| compound | symmetry | theory | imaginary dielectric function ε2 (interband only) at 5 eV |
|---|---|---|---|
| CuO4Zn4 | I4/mmm | ML-DFT-r2SCAN | 2.73 |
| AgZn2 | P3m1 | ML-DFT-r2SCAN | 2.61 |
| Mg3Cu8Ag | P3m1 | ML-DFT-r2SCAN | 4.13 |
| VFeNiSb | F-43m | ML-DFT-r2SCAN | 9.0 |
| WGa6 | Cmcm | ML-DFT-r2SCAN | 12.2 |
| AgSe | C2/c | ML-DFT-r2SCAN | 7.19 |
| Sr5In2Bi2Au | Pmmm | ML-DFT-r2SCAN | 5.29 |
| ZrNi2Rh | Cmcm | ML-DFT-r2SCAN | 9.8 |